formula	functional	remark	work of separation [J m-2]
Ta(110) on a LiF(110) substrate	ML-r2SCAN+rVV10	this method failed a lab check	0.75
Rh(111) on a ReB2(11−20) substrate	ML-r2SCAN+rVV10	this method failed a lab check	5.40